Machine-learning estimates, not calculations

monoclinic HfO2, Li on Hf's site next to Mg on Hf's site by ML-estimated HSE06 => E_B (neutral) 1.12 eV
rock-salt MgO, P_Mg substitution beside a Ga atom occupying a Mg site by estimated HSE06 => binding energy (positive if they attract) (Ga_Mg(-1) + P_Mg(-1) → Ga_Mg–P_Mg(-2)) 1.38 eV
cubic BAs (F-43m), Ca substituting for B next to substitutional Na on the B sublattice by estimated HSE06 (remark: shallow levels aren't counted) => -2/-3 ionization level above the VBM 1.66 eV
zinc-blende InP (F-43m), Na occupying one In site immediately neighbouring one Al atom in place of a host In atom by estimated HSE06 => binding energy with the Fermi level at mid-gap 0.03 eV
monoclinic ZrO2 (P21/c), substitutional Ba on the Zr site next to the Ni_i defect by estimated HSE06 (remark: shallow levels aren't counted) => E(+2/+1) − E_VBM 1.11 eV
bulk 2H-WS2, Br on the S sublattice as a nearest neighbour of Cl substituting for S by ML-predicted HSE06 (remark: shallow levels aren't counted) => energy of the +1/0 transition below the conduction band bottom 0.07 eV
4H-SiC, first-neighbour pair formed by the Cu_i defect and the Cr_i defect by ML-HSE06 => reaction energy gain for Cr_i(+2) + Cu_i(+1) → Cr_i–Cu_i(+3) -0.46 eV
rhombohedral LaAlO3 (R-3c), Ca at a site normally held by Al adjacent to one Br atom in place of a host O atom by ML-predicted HSE06 (remark: shallow levels aren't counted) => +4/+2 thermodynamic level (from VBM) 0.37 eV
zinc-blende ZnTe, Mg_i(0) by ML-estimated r2SCAN => energy barrier for diffusion (excluding formation) 0.8 eV
Si2N2O (Cmc21), extra Li atom between lattice sites next to F substituting for O by surrogate HSE06 => binding energy (positive if they attract) (between neutral defects) 4.1 eV
zinc-blende CdTe, Mg at a site normally held by Cd paired with the F-on-Te substitution at nearest-neighbour distance by ML-predicted HSE06 (remark: shallow levels aren't counted) => +1/-1 transition level relative to the CBM (downward) 0.06 eV
wurtzite ZnO, nearest-neighbor pair of a vacant O site and Sc replacing a Zn atom by ML-predicted HSE06 => binding energy at E_F = the conduction band's bottom -0.37 eV
CaF2 (Fm-3m), C on F's site next to interstitial O by estimated HSE06 => pair binding energy (C_F(-1) + O_i(-2) → C_F–O_i(-3)) -0.21 eV
bulk hexagonal BN, complex of one Na atom in an interstitial position and an interstitial Cu atom at nearest-neighbour separation by surrogate HSE06 (remark: shallow levels aren't counted) => distance of the +1/0 level below the conduction band 2.58 eV
anatase TiO2, one Al atom in place of a host Ti atom with C at a site normally held by O as its nearest neighbour by estimated HSE06 (remark: shallow levels aren't counted) => +5/+3 level, VBM-referenced 2.57 eV
α-Al2O3 (R-3c), nearest-neighbor pair of a lithium atom at an interstitial site and interstitial carbon by ML-predicted HSE06 (remark: shallow levels aren't counted) => CBM-referenced depth of ε(+5/+3) 6.36 eV
HfSiO4 (I41/amd), Be on Hf's site next to interstitial H by ML-predicted HSE06 => Fermi-level-dependent binding energy at the valence band's top 0.58 eV
beta-Ga2O3 (C2/m), In occupying one Ga site and a single F interstitial side by side by ML-HSE06 => energy gain upon In_Ga(0) + F_i(+1) → In_Ga–F_i(+1) 0.04 eV
SiO2 (P3221), Se_O-V_O pair in the -2 charge state, α-quartz by estimated r2SCAN => migration enthalpy 4.99 eV
bixbyite Sc2O3, P on Sc's site next to interstitial Li by estimated HSE06 (remark: shallow levels aren't counted) => ε(-1/-3) − E_V 5.02 eV
ZnSe, +1 state of Hf(i), zinc-blende by surrogate r2SCAN => kinetic barrier to long-range diffusion 1.53 eV
crystalline InGaZnO4, with Ga and Zn ordered in rows, nearest-neighbour pair of N on the O sublattice and substitutional Ti on the Zn site by ML-estimated HSE06 => binding energy for E_F pinned at mid-gap 0.6 eV
wurtzite GaN (P63mc), one Be atom in an interstitial position directly beside O on the N sublattice by ML-HSE06 (remark: shallow levels aren't counted) => ε(+3/+1) referenced to the valence band edge 2.56 eV
rutile GeO2, Hf at a site normally held by Ge and Fe occupying one Ge site on neighbouring sites by ML-HSE06 (remark: shallow levels aren't counted) => ε(0/-1) referenced to the valence band edge 1.46 eV
germanium, interstitial Be atom immediately neighbouring one Mg atom in place of a host Ge atom by ML-HSE06 => binding energy in the neutral charge state 2.37 eV
wurtzite AlN (P63mc), Cl_N-Li_Al pair by ML-estimated HSE06 => neutral-state association energy 9.88 eV
bulk 2H-WSe2, P_int(-1) by ML-predicted HSE06 => migration barrier 1.2 eV
hexagonal La2O3, Se-on-O substitution in the first coordination shell of one H atom in an interstitial position by ML-estimated HSE06 => charge-conserving binding energy for Se_O(0) + H_i(-1) → Se_O–H_i(-1) 0.27 eV
silicon, Zn_Si-Fe_i complex by surrogate HSE06 => binding energy (positive if they attract) (Zn_Si(-2) + Fe_i(+1) → Zn_Si–Fe_i(-1)) 1.3 eV
rutile SnO2, W on interstitial sites [+4] by surrogate r2SCAN => kinetic barrier to long-range diffusion 1.55 eV
wurtzite BeO, Ca_Be-V_O pair by surrogate HSE06 (remark: shallow levels aren't counted) => position of the -2/-4 level above the VBM 9.09 eV
CuAu-I ordered InGaAs2 (P-4m2), nearest-neighbor pair of Sn substituting for In and substitutional Ge on the Ga sublattice, an ordered alloy by ML-HSE06 => binding energy evaluated at the conduction band's bottom -0.28 eV